Estimates, from a fitted model

For each compound: ML-estimated nanoindentation hardness [GPa]; ML-estimated enthalpy of formation ΔH_f [eV/atom]; ML-estimated thermal conductivity κ [W/(m K)]; ML-estimated volume per atom [Å³]; ML-estimated Young's modulus E [GPa]
Zn1.95Mg0.05PN3: 14.0 -0.65 10 10.67 240
Mn₀.₉₇Fe₀.₀₃TiO₃: 6.3 -2.8 4.0 10.86 190
AuAlSe: 2.51 -0.52 4.3 21.3 51
PbSe₀.₆₉S₀.₃₁: 0.57 -0.50 1.4 27.9 69
CoIn: 3.83 -0.03 25 15.56 140
CTi0.1V0.9: 32.7 -0.56 24 9.40 460
Al₄FeS₇: 3.54 -1.2 2.2 19.57 76
Cu₃Sn₀.₉₆Sb₀.₀₄: 5.2 -0.05 73 14.18 120
HfTaMnNbPtC₅: 14.3 -0.43 10 11.28 320
Hf₀.₉₃W₀.₀₇C: 27.3 -1.0 26 12.57 450
W₃Au: 7.6 0.19 26 16.09 290
Na₉TbTe₆: 0.93 -1.2 1.1 31.3 31
Sc₅.₆₄Ga₀.₃₆SiS₅: 6.8 -1.9 14 18.69 140
B₁₃S₂: 29.1 -0.41 64 8.71 430
Rb₂Mn₃PbCS₇: 1.39 -0.8 0.9 24.9 33
NdRh₃Si: 4.92 -0.9 18 16.22 150
Sr₃S₄: 2.49 -2.1 1.7 25.9 66
TiIr₂: 8.3 -0.64 22 14.78 350
LuMn₁.₆W₀.₄Ge₂: 5.5 -0.48 3.8 16.53 160
Fe0.75Pt0.25As: 7.1 -0.28 2.8 14.68 200
SbF₅: 1.45 -2.3 2.6 15.06 34
Ga6P: 3.59 -0.13 17 20.3 90
Zr₀.₉₈Y₀.₀₂O₁.₉₇₁ (#137): 10.3 -3.8 5.1 11.28 200
LiRh₂: 2.61 -0.09 33 14.47 140
Cd₁.₅Fe₁.₅N₁.₀₈: 4.66 0.01 9 13.53 140
Nb₂MgC: 4.85 -0.44 29 15.29 220
Ni₁₀Al₉Au: 3.58 -0.58 49 12.36 180
Dy3BS2O4: 7.0 -3.2 3.3 15.27 140
Zr3Ni7Ru: 6.9 -0.43 11 13.69 210
Ba2Lu6Nb4Te3O18: 6.9 -3.1 1.7 16.25 120
Te2Pb2S3O2 (P-3m1): 1.14 -0.56 0.8 23.3 40
MgNdCuS3: 3.14 -1.6 1.3 19.63 90